Estimates, from a fitted model

# ML-estimated forbidden gap [electron-volts]; ML-estimated bulk modulus [gigapascals]; ML-estimated enthalpy of formation ΔH_f [eV atom⁻¹]; ML-estimated high-frequency dielectric constant
La0.8Nd3.2Ge3S6O6 3.36, 82, -2.32, 5.01
Mg3PrP3 1.11, 61, -1.06, 9.1
N2PC 4.28, 57, 0.03, 3.73
Cu3VSe2O2 1.11, 45.2, -0.91, 6.8
Ba1.98Ca0.02SrWO6 3.63, 111, -2.99, 4.07
ErNaP2S6 2.72, 34.5, -1.08, 5.4
ZnSrGeSe4 2.45, 35.4, -1.06, 5.9
Mo1.3W0.7Te4 0.46, 35.6, -0.24, 15.7